Estimates for ideal, clean interfaces

film of orthorhombic CdP₂(100) on orthorhombic MgGeN₂(010); surrogate r²SCAN+rVV10; work of separation: 1.4 J/m²
P63/mmc Hf(10-10) on P6/mmm YSi2(10-10); surrogate r²SCAN+rVV10; work of separation: 3.27 J/m²